# Properties predicted by machine learning

Calculations on a cubic C(110)/BAs(111)B heterostructure with ML-r2SCAN+rVV10 with HSE06 band edges yield a valence offset (film less substrate) of -0.89 eV.
With ML-r2SCAN+rVV10 with HSE06 band edges, we obtain for a BAs(100)/Sr3Sn2O7(100) heterostructure a valence offset (film less substrate) of 3.94 eV.
With ML-r2SCAN+rVV10 with HSE06 band edges, we obtain for P-3m1 MgBr2(0001) on Fm-3m ZrO2(110), fit 3 a valence offset (film less substrate) of -1.70 eV.
Calculations on Fm-3m Li3Sb(110) on Fm-3m CrN(100) with ML-r2SCAN+rVV10 with HSE06 band edges yield a valence offset (film less substrate) of 0.97 eV.
Calculations on Pa-3 SrN2O6(110) on Pnnm CaCl2(010) with ML-r2SCAN+rVV10 with HSE06 band edges yield a valence offset (film less substrate) of -1.30 eV.
Calculations on a GaP(110)/CaZnF4(112) heterostructure, coincidence cell 2 with ML-r2SCAN+rVV10 with HSE06 band edges yield a valence offset (film less substrate) of 4.97 eV.
Calculations on a WSe2(0001)/RbHoS2(0001) heterostructure with ML-r2SCAN+rVV10 with HSE06 band edges (remark: 4f levels left out) yield a valence offset (film less substrate) of -0.81 eV.
Calculations on a tetragonal BaTiO3(100)/MgS(100) heterostructure with ML-r2SCAN+rVV10 with HSE06 band edges yield a valence offset (film less substrate) of -1.76 eV.
With ML-r2SCAN+rVV10 with HSE06 band edges, we obtain for a PrNbO4(22-1)/hexagonal MoTe2(0001) heterostructure (remark: 4f levels left out) a valence offset (film less substrate) of -2.55 eV.
With ML-r2SCAN+rVV10 with HSE06 band edges, we obtain for a MgO(100)/SnO2(100) heterostructure a valence offset (film less substrate) of 0.63 eV.
Calculations on a ZnF2(110)/GdTaO4(001) heterostructure with ML-r2SCAN+rVV10 with HSE06 band edges (remark: 4f levels left out) yield a valence offset (film less substrate) of -1.11 eV.
With ML-r2SCAN+rVV10 with HSE06 band edges, we obtain for a Li2PdO2(001)/ScAlN2(010) [wurtzite (10-10)] heterostructure a valence offset (film less substrate) of -1.06 eV.
With ML-r2SCAN+rVV10 with HSE06 band edges, we obtain for a KTaO3(110)/RbLuS2(0001) heterostructure a valence offset (film less substrate) of -3.54 eV.
Calculations on R-3m RbErS2(0001) on Ima2 Sr2In2O5(100) with ML-r2SCAN+rVV10 with HSE06 band edges (remark: 4f levels left out) yield a valence offset (film less substrate) of 0.33 eV.
Calculations on Fm-3m SrF2(111) on I-4 Hg2GeSe4(001) with ML-r2SCAN+rVV10 with HSE06 band edges yield a valence offset (film less substrate) of -3.94 eV.
With ML-r2SCAN+rVV10 with HSE06 band edges, we obtain for a MgF2(101)/SiGe(110) heterostructure a valence offset (film less substrate) of -6.45 eV.